# Output of a DFT surrogate (not simulated directly)

orthorhombic YSi(010) deposited on cubic ScPdSb(100)
functional: ML-r2SCAN+rVV10
remark: this method failed a lab check
W_sep: 1.65 J m⁻²

LaB6(111) (calcium hexaboride structure)/Fe(110) interface
functional: ML-r2SCAN+rVV10
remark: this method failed a lab check
W_sep: 2.92 J m⁻²

Ge [#166], Ga in dilute solid solution
functional: ML-r2SCAN+rVV10
ΔH_sol (elemental solute reference): 0.25 eV

monolayer α-In2Se3 (octahedral In down) on Re(0001)
functional: ML-r2SCAN+rVV10
work of separation without relaxation: 2.92 J m⁻²

Cu2V2O7 [C2/c]
functional: ML-r2SCAN+U
incompressibility: 71 GPa

Sc6WO12 [#148], O vacancy diffusion, ion charge: -2, path: the easiest
functional: ML-HSE06 on a learned potential's paths
migration barrier: 1.07 eV

Al2TeSe2 [Cmc21]
functional: ML-DFT-r2SCAN
conduction-band effective mass: 0.40 m0

amorphous Co46Sr33P13Fe8
functional: ML-DFT-r2SCAN
remark: a learned potential made the glass
density: 4.93 g/cm3

Mg3BiAs2P [P63mc], P vacancy
functional: ML-DFT-HSE06
remark: further charges may be stable
transition level ε(+1/0) measured from the VBM: 0.83 eV

Gd3HfSc7Co4 [#148]
functional: ML-r2SCAN, quasi-harmonic to first order
average linear CTE at room temperature (r2SCAN): 10.3 10⁻⁶/K

LiTaN2 [I-42d]
functional: ML-r2SCANh
high-frequency dielectric constant: 5.44

InAlAs2(001) with an YIn overlayer
functional: ML-r2SCAN with HSE06 band edges
remark: this method failed a lab check
n-type Schottky barrier: 0.16 eV

NaCeMgAgCl8 [P2/m]
functional: ML-r2SCAN+rVV10
hole eff. mass: 5.0 m0

Ti7Ta4O24 [#47]
functional: ML-PBEsol+U
total (electronic + ionic) dielectric constant: 171

Pd3W on amorphous ZrO2
functional: ML-DFT-r2SCAN
remark: a learned potential made the glass
ideal work of separation with unrelaxed surfaces: 1.25 J m⁻²

Cu alloyed with I (T = 750 K)
functional: ML-DFT-r2SCAN
GB segregation free energy: -1.27 eV

Ni3Pt4Zn(105) slab [#139]
functional: ML-DFT-r2SCAN
γ_surf: 1.87 J m⁻²

Li2B12H12(110) slab [#14], from the bulk band edges
functional: ML-DFT-HSE06
ionization potential: 8.44 eV

Sr2WO5 [#206]
functional: ML-DFT-r2SCAN
total (electronic + ionic) dielectric constant: 13.1

fcc Au, Si in dilute solid solution
functional: ML-DFT-r2SCAN
ΔH_sol (elemental solute reference): 0.98 eV

SrScGa3 [#63]
functional: ML-DFT-r2SCAN
plasma frequency ω_p: 3.01 eV

SmThMg2(01-12) slab [#166]
functional: ML-r2SCAN+rVV10
workfunction: 3.29 eV

GaY gate electrode on amorphous Al2O3
functional: ML-DFT-r2SCAN
remark: a learned potential made the glass; this method failed a lab check
effective work function (EWF): 3.41 eV

EuZnSi [#194]
functional: ML-DFT-r2SCAN
shear elastic modulus: 48.2 GPa